Estimates from a network trained on simulations for materials that may not exist.

* Co3Tc on an amorphous SiO2 substrate: ML-r2SCAN meta-GGA (remark: a learned potential made the glass; this method failed a lab check) effective work function (EWF) 4.26 eV
* Al2MgSe2S2 (P1): ML-r2SCAN+rVV10 predicted Eg 3.49 eV
* GaMnAu2 (Fm-3m), (110)-oriented surface: ML-r2SCAN meta-GGA E_surf 0.94 J/m²
* LaOs2/Si(110) metal-semiconductor junction, with interfacial Pt: ML-r2SCAN meta-GGA interfacial energy -1.15 J/m²
* Pd3RhTi4 (P4/mmm), pair of Rh_Pd and Pd_Rh antisite defects, charge: 0: ML-r2SCAN meta-GGA E_f (close antisite pair) -0.09 eV
* HfSn/Ge(100) metal-semiconductor junction: ML-r2SCAN with HSE06 band edges (remark: this method failed a lab check) Schottky barrier to the conduction band 0.48 eV
* MgHfAg2 (P4/nmm): ML-r2SCAN meta-GGA predicted Eg 0.00 eV
* In0.5Ga0.5As/Zn0.3125Cd0.25Mg0.4375S, pseudomorphic on GaAs0.8125Sb0.1875(001): ML-HSE06 + spin-orbit coupling (remark: this method failed a lab check) conduction band discontinuity ΔEc (positive if higher in Zn0.3125Cd0.25Mg0.4375S) 0.57 eV
* Al5YSr4 (P4/mmm): ML-r2SCAN meta-GGA bulk modulus B 36.5 GPa
* Cu3Pt4 (R-3m): ML-r2SCAN meta-GGA (remark: without LO-TO splitting) highest-frequency Γ mode without LO–TO splitting 244 1/cm
* NbCu3SbMoO9 (P-3m1): ML-HSE06 hybrid DFT predicted Eg 0.41 eV
* BaTiO3/PbZr0.5Sn0.5O3 on BaTiO3(001): an ML model of a dielectric-dependent hybrid + spin-orbit coupling (remark: this method failed a lab check) valence band discontinuity ΔEv (positive if higher in BaTiO3) -0.37 eV